Surrogate-model predictions

Crystal	Theory	Remark	Result
rhombohedral MoS<sub>2</sub>(0001) with a NbB(111) overlayer	estimated r²SCAN+rVV10	this method failed a lab check: work of separation	work of separation (WoS) 1.05 J/m2
YB<sub>2</sub>(11-20) with a V<sub>3</sub>Ge(110) overlayer	estimated r²SCAN+rVV10	-	work of separation (WoS) 4.09 J/m2
Co<sub>2</sub>MnSn(110) with a ScAl<sub>3</sub>(110) overlayer	estimated r²SCAN+rVV10	-	work of separation (WoS) 3.3 J/m2
RbHoSe<sub>2</sub>(0001) with a NiSb(10-11) overlayer	estimated r²SCAN+rVV10	this method failed a lab check: work of separation	work of separation (WoS) 0.37 J/m2
BiOBr(001) with a WC(10-11) overlayer	estimated r²SCAN+rVV10	this method failed a lab check: work of separation	work of separation (WoS) 0.91 J/m2
LiTaO<sub>3</sub>(11−20) with a TiAl(101) overlayer	estimated r²SCAN+rVV10	this method failed a lab check: a work of adhesion's change between two substrates	interfacial cleavage energy 2.08 J/m2
SrTe(100) with a PdGa(110) overlayer	estimated r²SCAN+rVV10	this method failed a lab check: work of separation	work of separation (WoS) 1.03 J/m2
KO(110) with a SnO<sub>2</sub>(100) overlayer	estimated r²SCAN+rVV10	-	work of separation (WoS) 0.97 J/m2
V(100) with a Zr<sub>2</sub>Si(001) overlayer	estimated r²SCAN+rVV10	-	work of separation (WoS) 4.64 J/m2
MgCl<sub>2</sub>(0001) with a SnSe(010) [Cmcm] overlayer	estimated r²SCAN+rVV10	-	work of separation (WoS) 0.24 J/m2
HgF<sub>2</sub>(100) with a BaMoO<sub>4</sub>(001) overlayer	estimated r²SCAN+rVV10	-	work of separation (WoS) 1.23 J/m2
monoclinic BiVO<sub>4</sub>(010) with a PtS(001) overlayer	estimated r²SCAN+rVV10	-	work of separation (WoS) 0.44 J/m2
TiAl(101) on Pd2Si(10−11) (Fe2P structure)	estimated r²SCAN+rVV10	this method has passed no lab check, and failed one on pairs that react	interfacial cleavage energy 3.2 J/m2
P63/mmc Re(0001) on C2/m Al2O3(100)	estimated r²SCAN+rVV10	this method failed a lab check: work of separation	work of separation (WoS) 0.86 J/m2
Fm-3m VN(100) on P-3m1 Hf2N2S(01-11)	estimated r²SCAN+rVV10	this method failed a lab check: work of separation	work of separation (WoS) 1.23 J/m2
Dy(10-11) with a Na(110) overlayer	estimated r²SCAN+rVV10	-	work of separation (WoS) 0.9 J/m2